Machine-learning estimates, not calculations

MnAl(001) on top of NaBr(100) by ML-r2SCAN+rVV10 (remark: this method failed a lab check: work of separation) -> ideal work of separation (W_sep) 0.51 J/m²
BaMg2Bi2(0001) on top of B(10-11) by ML-r2SCAN+rVV10 -> ideal work of separation (W_sep) 2.03 J/m²
MgH2(101) on top of Si3Ge(210) [diamond structure (310)] by ML-r2SCAN+rVV10 -> ideal work of separation (W_sep) 1.22 J/m²
Dy(10-10) on top of BeSe(100) by ML-r2SCAN+rVV10 (remark: this method failed a lab check: work of separation) -> ideal work of separation (W_sep) 2.01 J/m²
ThP(100) on top of Mo(100) by ML-r2SCAN+rVV10 -> ideal work of separation (W_sep) 3.07 J/m²
TmAu(111) on top of Tb(0001) by ML-r2SCAN+rVV10 -> ideal work of separation (W_sep) 2.57 J/m²
LaNi2(100) on top of Y2C3(100) by ML-r2SCAN+rVV10 -> ideal work of separation (W_sep) 2.33 J/m²
CuS2(100) on top of Cs2S(001) by ML-r2SCAN+rVV10 (remark: this method failed a lab check: work of separation) -> ideal work of separation (W_sep) 0.55 J/m²
α-W(100) on top of TiSe(10-10) by ML-r2SCAN+rVV10 -> ideal work of separation (W_sep) 3.15 J/m²
BaMg2P2(10-11) on top of InGaN2(110) [wurtzite (10-10)] by ML-r2SCAN+rVV10 -> ideal work of separation (W_sep) 1.33 J/m²
I4/mmm WSi2(110) on Im-3m Ta(111) by ML-r2SCAN+rVV10 -> ideal work of separation (W_sep) 4.61 J/m²
RuB2(100) on top of SrZn2P2(0001) by ML-r2SCAN+rVV10 (remark: this method failed a lab check: work of separation) -> ideal work of separation (W_sep) 1.72 J/m²
Hf2Si(001) on top of SrHBr(001) by ML-r2SCAN+rVV10 (remark: this method failed a lab check: work of separation) -> ideal work of separation (W_sep) 0.64 J/m²
ZrIr3(111) on top of Bi2Te3(0001) by ML-r2SCAN+rVV10 (remark: this method failed a lab check: work of separation) -> ideal work of separation (W_sep) 1.74 J/m²
Pd(110) on top of Bi2MgO6(110) by ML-r2SCAN+rVV10 (remark: this method failed a lab check: work of separation) -> ideal work of separation (W_sep) 2.64 J/m²
Pnma Ni3B(001) on P63/mmc TiSe(10-10) by ML-r2SCAN+rVV10 -> ideal work of separation (W_sep) 2.73 J/m²
HfRu(100) on top of Ba2PdF6(100) by ML-r2SCAN+rVV10 (remark: this method failed a lab check: work of separation) -> ideal work of separation (W_sep) 1.75 J/m²
Pm-3m NdCd(110) on P63/mmc Na3Sb(10-10) by ML-r2SCAN+rVV10 (remark: this method failed a lab check: work of separation) -> ideal work of separation (W_sep) 0.74 J/m²
YSi(010) on top of YPd3(111) by ML-r2SCAN+rVV10 -> ideal work of separation (W_sep) 2.43 J/m²
R-3m KDyS2(10-11) on P63/mmc LiNbO2(0001) by ML-r2SCAN+rVV10 -> ideal work of separation (W_sep) 0.87 J/m²
Ti3Se4(11-20) on top of Nb3Se4(11-20) by ML-r2SCAN+rVV10 -> ideal work of separation (W_sep) 1.7 J/m²
Nb3Si2(110) on top of ZrSi(001) by ML-r2SCAN+rVV10 -> ideal work of separation (W_sep) 3.58 J/m²
P-3m1 Ta2C(01-11) on P21 Te2O5(001) by ML-r2SCAN+rVV10 (remark: this method failed a lab check: work of separation) -> ideal work of separation (W_sep) 3.35 J/m²
ScSb(100) on top of cubic La(100) by ML-r2SCAN+rVV10 -> ideal work of separation (W_sep) 1.7 J/m²